Surrogate-model predictions

At the surrogate r2SCAN+rVV10 level, a VP(10$\bar{1}$0)/Ti$_{3}$SiC$_{2}$(10$\bar{1}$2) stack shows a work of interfacial separation of 2.97 J m-2.

According to surrogate r2SCAN+rVV10, a ThSiO$_{4}$(100)/Ag$_{3}$PS$_{4}$(100) stack has a work of interfacial separation of 0.78 J m-2.

At the surrogate r2SCAN+rVV10 level, Ag(001)/Re-terminated ReB$_{2}$(0001) (rhenium diboride type) (remark: this method has passed no lab check, and failed one on pairs that react) shows a work of separation (WoS) of 3.03 J m-2.

According to surrogate r2SCAN+rVV10, a HfS$_{2}$(0001)/NbRuSb(110) stack has a work of interfacial separation of 1.03 J m-2.